Estimates for ideal, clean interfaces

With estimated r2SCAN+rVV10, we obtain for Ni$_2$Ge(100) grown on Hf$_3$Ge$_2$(100) a W$_{sep}$ of 4.22 J/m^2.

Calculations on HfRu(100) grown on VP(10$\bar{1}$0) with estimated r2SCAN+rVV10 yield a W$_{sep}$ of 3.98 J/m^2.

With estimated r2SCAN+rVV10, we obtain for PtSb(10$\bar{1}$0) grown on Be(0001) a W$_{sep}$ of 1.04 J/m^2.

Calculations on P4/nmm Ta2Se(001) on Cc Cu2SiSe3(010) with estimated r2SCAN+rVV10 (remark: this method failed a lab check: work of separation) yield a W$_{sep}$ of 0.35 J/m^2.